Estimates, from a fitted model

For each compound: ML-estimated band gap [eV]; ML-estimated thermal conductivity λ [W/(cm K)]; ML-estimated Debye temperature θ_D [kelvins]
BaPrRbSe0.6S2.4, 3.19 0.0134 227
Pnma DyZnO3, 4.04 0.0379 417
Tl2Si(NdSe3)2, 1.86 0.00470 171
Cr2BaTe4, 0.42 0.0113 187
K1.6Cu0.4PbSe2, 1.35 0.0054 163
BaZn1.9Mn0.1N2, 1.30 0.0264 336
Al0.19Ga0.81As, 1.66 0.122 345
CsSn0.64Ge0.36Br3, 1.93 0.00426 137
Be2GaCu2Te5, 1.42 0.058 255
Sr0.98Ba0.02Tm2O4 (No. 62), 5.52 0.0238 402
Pr2V3K3O12, 3.18 0.0205 343
Al0.09Ga0.91CuTe2 (No. 122), 1.34 0.0468 227
PbSe0.8S0.2, 0.24 0.0142 167
BaAs2O6, 5.01 0.0490 413
Mo0.92S0.08O2 (No. 87), 1.09 0.063 481
Gd0.8La0.2BO3, 6.22 0.0361 465
YLiK2Cl6 (No. 225), 7.04 0.0104 237
V1.5Ni3P0.5O8, 2.39 0.0408 540
SnNaBaO3, 3.20 0.0175 330
O2.82S0.18Si, 7.83 0.0344 516
Ag2SnSrS4, 1.59 0.0063 196
CuIn2Se3Br, 1.37 0.0143 181
Tl0.85K0.15HoS2, 2.12 0.0109 212
Li0.88Zn0.12Ga0.1Ge1.9N3, 3.68 0.153 624